ML-DFT-r2SCAN predicts that Pt4AlTa3Sc2O20 [I-4m2, tetragonal] has an electron polaron mass of 1.5 m_e.

ML-DFT-r2SCAN predicts that Ti4Si20Sn3W3 [Pm-3, cubic] has an estimated band gap with spin-orbit coupling of 0.0 eV.

ML-DFT-r2SCAN predicts that RhYbSi4 [Pbam, orthorhombic] has an interband ε2 (0.75 eV) of 43.

ML-r²SCAN+rVV10 predicts that SrAc2MnSe3S2 [C2/c] has a cohesive energy with spin-orbit coupling of 5.1 eV/atom.

ML-r²SCAN with spin–orbit coupling predicts that K3BaCa2Sb2As [Amm2] has a r2SCAN gap with the coupling of 1.3 eV.

ML-DFT-r2SCAN predicts that Ru3O8 [R-3, rhombohedral] has a reflectance (450 nm) of 39 %.

ML-DFT-r2SCAN gives GaCuAg2F7 [C2/c, monoclinic] a volume of 13 Å³/atom.

ML-r²SCAN+rVV10 predicts that Cu5Te3 [I4/mcm] has an interband ε2 (0.5 eV) of 18.

ML-DFT-r2SCAN gives ZnPdY3 [Fmmm, orthorhombic] a rms Fermi velocity of 2.9 ×10⁵ m/s.

ML-r²SCAN+rVV10 predicts that P6/mmm TaB2(10-11) on R-3c InBO3(10-14) has a shortest distance across of 1.7 Å.

ML-DFT-r2SCAN predicts that NbRuPt2 [Pmmn] has a states at Fermi level of 0.7 per eV per atom.

ML-r²SCAN+rVV10 with HSE06 band edges predicts that the Pd2Si(10-10) [P-62m]/Ga2Se3(010) [Cc] interface (remark: this method failed a lab check) has a hole barrier of 1.0 eV.

ML-DFT-r2SCAN gives Sc10N3Bi4 [I4/mmm, tetragonal] a transverse sound speed of 2.7 km/s.

ML-r²SCAN+U gives Cu4HMnO6 [P21/c, monoclinic] a Curie Weiss temperature of -52 K.

ML-r²SCAN+rVV10 shifted to the HSE06 gap predicts that (TeS2)(S12) [R-3m] has an onset of direct absorption at 10 per μm of 2.8 eV.

ML-DFT-r2SCAN predicts that PuCuAcO6 [C2, monoclinic] has an electron mass (along c) of 16 m_e.